A fitted model's guesses for known or invented materials (not first-principles results).

ML-r²SCAN+rVV10 run on amorphous Hf53Al28Si12Sr7 oxide (remark: a learned potential made the glass) finished: density = 6.74 g/cm³
ML-r²SCAN+rVV10 run on a-S78Ag22 (remark: a learned potential made the glass) finished: density = 3.68 g/cm³
ML-r²SCAN+rVV10 run on amorphous Au74La26 oxide (remark: a learned potential made the glass) finished: density = 8.17 g/cm³
ML-r²SCAN+rVV10 run on amorphous Bi50Fe29Hf21 oxide (remark: a learned potential made the glass) finished: density = 8.13 g/cm³
ML-r²SCAN+rVV10 run on a-GeO2–ZrO2–P2O5 (52 mol% GeO2, 35 mol% ZrO2, 13 mol% P2O5) (remark: a learned potential made the glass) finished: density = 3.88 g/cm³
ML-r²SCAN+rVV10 run on amorphous Y46Se42P12 oxide (remark: a learned potential made the glass) finished: density = 4.49 g/cm³
ML-r2SCAN run on amorphous Co73Hf19Zr8 (remark: a learned potential made the glass) finished: density = 10.34 g/cm³
ML-r²SCAN+rVV10 run on a-Ta2O5–Bi2O3–GeO2 (57.1 mol% Ta2O5, 33.3 mol% Bi2O3, 9.5 mol% GeO2) (remark: a learned potential made the glass) finished: density = 7.96 g/cm³
ML-r²SCAN+rVV10 run on a-TiO2–Ga2O3–In2O3 (77.3 mol% TiO2, 16.6 mol% Ga2O3, 6.1 mol% In2O3) (remark: a learned potential made the glass) finished: density = 4.52 g/cm³
ML-r²SCAN+rVV10 run on a-Se52Te30Ge18 (remark: a learned potential made the glass) finished: density = 4.71 g/cm³
ML-r²SCAN+rVV10 run on amorphous Cu50Si23Ti22Nb5 oxide (remark: a learned potential made the glass) finished: density = 4.20 g/cm³
ML-r²SCAN+rVV10 run on a-SrO–CaO–B2O3 (55.3 mol% SrO, 38.3 mol% CaO, 6.4 mol% B2O3) (remark: a learned potential made the glass) finished: density = 3.78 g/cm³